Machine-learning estimates, not calculations

surrogate r2SCAN+rVV10 predicts that Cr(111) (Im-3m) on SnS2(0001) (P-3m1) (remark: this method failed a lab check: work of separation) has a work of separation of 3.6 J/m².
surrogate r2SCAN+rVV10 gives Sn(100)/HfGeO4(112) (remark: this method failed a lab check: a work of adhesion's change between two substrates) a work of separation of 1.1 J/m².
surrogate r2SCAN+rVV10 predicts that Amm2 KNbO3(100) on P4/nmm BaHCl(001) has a work of separation of 0.2 J/m².
surrogate r2SCAN+rVV10 gives F-43m BeTe(111)A on P63mc CdBr2(0001) [4H polytype] a work of separation of 0.3 J/m².
surrogate r2SCAN+rVV10 gives TaN(11-20) (P-6m2) on InTaO4(010) (P2/c) (remark: this method failed a lab check: work of separation) a work of separation of 2.9 J/m².
surrogate r2SCAN+rVV10 predicts that LaH2(111) (Fm-3m) on Mg3Sb2(10-11) (P-3m1) (remark: this method failed a lab check: work of separation) has a work of separation of 1.1 J/m².
surrogate r2SCAN+rVV10 predicts that MgH2(100) (P42/mnm) on RbDyO2(10-14) (R-3m) has a work of separation of 0.6 J/m².
surrogate r2SCAN+rVV10 predicts that HfH2(101) (I4/mmm) on Sb2S3(100) (Pnma) (remark: this method failed a lab check: work of separation) has a work of separation of 0.8 J/m².
surrogate r2SCAN+rVV10 predicts that BaMoO3(111) (Pm-3m) on HfIr3(111) (Pm-3m) has a work of separation of 4.6 J/m².
surrogate r2SCAN+rVV10 gives Tb(10-10) (P63/mmc) on La2O2Te(101) (I4/mmm) (remark: this method failed a lab check: work of separation) a work of separation of 1.2 J/m².
surrogate r2SCAN+rVV10 gives Ga2O3(01-12) (R-3c) on ScPO4(110) (I41/amd) a work of separation of 1 J/m².
surrogate r2SCAN+rVV10 predicts that Co2FeSi(111) (Fm-3m) on NiSi2(111) (Fm-3m) has a work of separation of 5.1 J/m².